Values estimated by a neural network for possibly hypothetical materials.

compound, symmetry, theory, predicted band gap [eV]
triclinic Sn2Ge3Bi5F25, "P1, #1", ML-HSE06 hybrid DFT, 4.73
monoclinic SnLi4Ge7As12, "Pm, #6", ML-DD-r2SCANH with spin-orbit coupling, 0.94